Properties predicted by machine learning for known or invented materials (not simulated directly):

a-Si19.5Al16.6O63.9 by ML-DFT (r2SCAN) (remark: a learned potential made the glass) -> formation energy -3.0 eV per atom
a-La18Si9.9Sc5.9Ta2.9O63.2 by ML-DFT (r2SCAN) (remark: a learned potential made the glass) -> formation energy -3.5 eV per atom
a-Si22.6Sc11.5La4.2O47.5N14.2 by ML-DFT (r2SCAN) (remark: a learned potential made the glass) -> formation energy -2.8 eV per atom
amorphous lanthanum-antimony-tellurium (7 at.% La, 17 at.% Sb and 76 at.% Te) by ML-r²SCAN+D3 (remark: a learned potential made the glass) -> formation energy -0.1 eV per atom
a-Sc25.1Si11.4Mg1.5O62 by ML-DFT (r2SCAN) (remark: a learned potential made the glass) -> formation energy -3.4 eV per atom
a-Sr27.7Sc12.5Si4.5O55.4 by ML-DFT (r2SCAN) (remark: a learned potential made the glass) -> formation energy -3.2 eV per atom
amorphous gallium-germanium-arsenic-sulfur (9 at.% Ga, 14 at.% Ge, 4 at.% As and 73 at.% S) by ML-r²SCAN+D3 (remark: a learned potential made the glass) -> formation energy -0.2 eV per atom
a-Si32La5.2O44.6N18.2 by ML-DFT (r2SCAN) (remark: a learned potential made the glass) -> formation energy -2.4 eV per atom
amorphous germanium-arsenic-sulfur (30 at.% Ge, 18 at.% As and 52 at.% S) by ML-r²SCAN+D3 (remark: a learned potential made the glass) -> formation energy -0.2 eV per atom
amorphous platinum-germanium-selenium-sulfur (47 at.% Pt, 34 at.% Ge, 9 at.% Se and 10 at.% S) by ML-r²SCAN+D3 (remark: a learned potential made the glass) -> formation energy -0.9 eV per atom
amorphous Al53Si31Sc16 oxide by ML-DFT (r2SCAN) (remark: a learned potential made the glass) -> formation energy -3.1 eV per atom
a-Si18.9Sr16.2Sc4.3O60.6 by ML-DFT (r2SCAN) (remark: a learned potential made the glass) -> formation energy -3.2 eV per atom
a-(Y0.76Al0.24)2O3 by ML-DFT (r2SCAN) (remark: a learned potential made the glass) -> formation energy -3.5 eV per atom
amorphous Ge17Se53Te30 by ML-r²SCAN+D3 (remark: a learned potential made the glass) -> formation energy 0.0 eV per atom
a-Si26.4Mg15.5O37.8N20.3 by ML-DFT (r2SCAN) (remark: a learned potential made the glass) -> formation energy -2.2 eV per atom
amorphous Mg51As38Ta11 oxynitride with 12% N by ML-DFT (r2SCAN) (remark: a learned potential made the glass) -> formation energy -2.4 eV per atom
a-La24.9Sr8Si7.2O59.8 by ML-DFT (r2SCAN) (remark: a learned potential made the glass) -> formation energy -3.4 eV per atom
amorphous S79Ta21 oxynitride with 33% N by ML-DFT (r2SCAN) (remark: a learned potential made the glass) -> formation energy -1.7 eV per atom
amorphous platinum-germanium-arsenic-selenium (44 at.% Pt, 14 at.% Ge, 26 at.% As and 16 at.% Se) by ML-r²SCAN+D3 (remark: a learned potential made the glass) -> formation energy -0.8 eV per atom
a-Sr10.5Ta10.2Si8.7Al6.9O63.7 by ML-DFT (r2SCAN) (remark: a learned potential made the glass) -> formation energy -3.1 eV per atom
a-Si23La9.2Sc3.2O64.6 by ML-DFT (r2SCAN) (remark: a learned potential made the glass) -> formation energy -3.2 eV per atom
amorphous silicon-antimony-sulfur (11 at.% Si, 71 at.% Sb and 18 at.% S) by ML-r²SCAN+D3 (remark: a learned potential made the glass) -> formation energy 0.0 eV per atom
amorphous Ge55Al45 oxynitride with 7% N by ML-DFT (r2SCAN) (remark: a learned potential made the glass) -> formation energy -2.4 eV per atom
amorphous Si13Ga5S63Se19 by ML-r²SCAN+D3 (remark: a learned potential made the glass) -> formation energy -0.2 eV per atom
amorphous germanium-silicon-antimony-sulfur (17 at.% Ge, 12 at.% Si, 24 at.% Sb and 47 at.% S) by ML-r²SCAN+D3 (remark: a learned potential made the glass) -> formation energy -0.3 eV per atom
amorphous germanium-arsenic-selenium (31 at.% Ge, 15 at.% As and 54 at.% Se) by ML-r²SCAN+D3 (remark: a learned potential made the glass) -> formation energy -0.1 eV per atom
amorphous germanium-arsenic-antimony-sulfur (7 at.% Ge, 14 at.% As, 14 at.% Sb and 65 at.% S) by ML-r²SCAN+D3 (remark: a learned potential made the glass) -> formation energy -0.2 eV per atom
a-Ga27.3Ta9.1O63.6 by ML-DFT (r2SCAN) (remark: a learned potential made the glass) -> formation energy -2.5 eV per atom
amorphous Ga21Se79 by ML-r²SCAN+D3 (remark: a learned potential made the glass) -> formation energy -0.2 eV per atom
amorphous silicon-tellurium-selenium (6 at.% Si, 23 at.% Te and 71 at.% Se) by ML-r²SCAN+D3 (remark: a learned potential made the glass) -> formation energy 0.0 eV per atom
a-Si23.7Y11.3Mg2.6O53.7N8.7 by ML-DFT (r2SCAN) (remark: a learned potential made the glass) -> formation energy -2.9 eV per atom
amorphous As77Y23 oxide by ML-DFT (r2SCAN) (remark: a learned potential made the glass) -> formation energy -2.2 eV per atom